Estimates, from a fitted model

# ML-estimated enthalpy of formation from the elements [eV per atom]; ML-estimated bulk modulus [GPa]; ML-estimated melting point [kelvins]; ML-estimated Debye θ [kelvin]
Bi3 H3 O18 Sr6 W2 | -2.3 67 1372 280
Br1 Tb1 Te1 | -1.8 26 1477 160
La2H6C2S9 | -0.76 28 822 260
P63/mmc ZnP | -0.30 78 1166 380
Sn1 Zr1 | -0.69 100 1942 290
Co2 In5 | -0.07 90 957 280
GaO | -2.0 100 1619 370
LaAl1.1Ni3.9 | -0.49 130 1513 370
Rb2KYI6 | -1.7 11 894 110
Ce1 O6 Si2 | -3.3 90 1592 470
Co1 In1 Ni2 | -0.09 150 1346 300
B2 Ir1 O6 Zn1 | -1.9 180 1360 490
Mn2 Si1 | -0.33 150 1528 550
Ca1 Fe6 Gd2 O13 | -2.4 170 1756 500
Li7Ta3H7N3O10 | -1.8 46 1036 390
GaOF | -2.6 130 1690 530